Properties predicted by machine learning for possibly hypothetical materials.

ML-r²SCAN run on amorphous Sn72Al20In8 oxide (remark: a learned potential made the glass) finished: static relative permittivity ε_r = 13.8